Estimates for ideal, clean interfaces

Formula & Method & Work of separation [J/m²] \\
\hline
SrHfO$_{3}$(101) (Pnma) grown on Cu$_{2}$CdSnS$_{4}$(001) (I$\bar{4}$2m) & estimated r2SCAN+rVV10 & 0.88 \\